Estimated by a model fitted to DFT

crystal & theory & remark & interfacial work of separation [J/m^2] \\
\hline
copper aluminum oxide (01$\bar{1}$2) (R$\bar{3}$m) on a strontium hafnate (010) (Pnma) substrate & ML-r²SCAN+rVV10 & - & 1.8 \\
Pna21 MgGeN2(100) on P42/mnm GeO2(110) & ML-r²SCAN+rVV10 & - & 1.3 \\
Pm-3m NiAl(110) on I4/mmm Pt2Si(100) & ML-r²SCAN+rVV10 & - & 3.6 \\
chromium(110) (Im$\bar{3}$m) on a calcium bromide (010) (Pnnm) substrate & ML-r²SCAN+rVV10 & this method failed a lab check: work of separation & 0.7 \\